A fitted model's guesses for possibly hypothetical materials (not first-principles results).

Rb2CaCl4 in Pbam was studied in ML-r2SCAN+rVV10, where its average electron effective mass equals 0.47 m_0.
sodium iron cobalt oxide (Na3Fe22Co3O38) in R-3m, rhombohedral was studied in ML-r2SCAN+U, where its average electron effective mass equals 2.04 m_0.
Mn5Si4O14 in P-1 was studied in ML-r2SCAN+U, where its average electron effective mass equals 15.0 m_0.
Within ML-r2SCAN, In3RhF6 in Fmmm is found to have an average electron effective mass of 0.55 m_0.
Within ML-r2SCAN, Cd2KN2PZn2 in Pca21, orthorhombic is found to have an average electron effective mass of 0.139 m_0.
Within ML-r2SCAN, magnesium zinc sulfide (MgZn3S4) in P-43m, cubic is found to have an average electron effective mass of 0.222 m_0.
Within ML-r2SCAN+rVV10, BaYAgSe2S in Cmcm is found to have an average electron effective mass of 0.64 m_0.
Within ML-r2SCAN, without spin-orbit coupling, over all directions, MgZrO3 in Pnma is found to have an average electron effective mass of 1.23 m_0.
Within ML-r2SCAN+U, CaO12Sb3TiV in Cc, monoclinic is found to have an average electron effective mass of 0.76 m_0.
barium scandium selenide (BaSc2Se4) in Imma, orthorhombic was studied in ML-r2SCAN+rVV10, where its average electron effective mass equals 0.55 m_0.
Within ML-r2SCAN, potassium thallium fluoride (K5TlF6) in C2/m, monoclinic is found to have an average electron effective mass of 1.35 m_0.
O10ScTe3 in P-1, triclinic was studied in ML-HSE06, where its average electron effective mass equals 0.70 m_0.
Within ML-r2SCAN+rVV10, Br3ClH2Y2 in P3m1, trigonal is found to have an average electron effective mass of 1.86 m_0.
Within ML-r2SCAN+rVV10, C18H30Cl2Mn2P2PtS2 in P-1 is found to have an average electron effective mass of 9.4 m_0.
Within ML-r2SCAN+rVV10, cadmium(II) selenide in P6422, hexagonal is found to have an average electron effective mass of 0.107 m_0.
Within ML-r2SCAN, Li7IrO6 in R3 is found to have an average electron effective mass of 13.1 m_0.